Rough figures, taken from calculations and perturbed at random.

Note on the B-doped a-Ti₀.₅₀Si₀.₅₀/Si contact (sample 14, dopant on Si site 4 in plane 3, with 4 Si neighbors): ΔΦBn with approximate r²SCAN (Ansatz, on VASP's structure, k points: 4) is about 0.25 eV.
Approximate HSE06 (VASP, unrelaxed, k points: 2) puts the ΔΦBn for the Ge-site P impurity in the a-Ti₀.₅₀(Si,Ge)0.50 contact layer on Si₀.₅Ge₀.₅ (sample 6, site 6, coordination shell: 5 Ti, 2 Si) at -0.09 eV.
We report the approximate HSE06 (VASP, unrelaxed, k points: 2, spin orbit: False) ΔΦBn for substitutional Sb on the Si site (site 1, 4 Ti and 3 Ge neighbors) in the amorphous Ti₀.₆₂(Si,Ge)0.38 contact film on Si₀.₅Ge₀.₅ (sample 3) as -0.08 eV.
Property: ΔΦBn; system: S for Si in the film (site 2, with 5 Ti and 3 Si as neighbours) at a contact of amorphous Ti0.50Si0.50 on Si, sample 1; approximate HSE06 + SOC value: about -0.09 eV.
